A fitted model's guesses for known or invented materials (not simulated directly)

## monoclinic Sc₂Co₂Si(110) surface (space group #15)
ML-DFT (r2SCAN) results
electron work function: 2.98 eV

## orthorhombic PtZn₃(110) surface (space group #59)
ML-DFT (r2SCAN) results
electron work function: 4.34 eV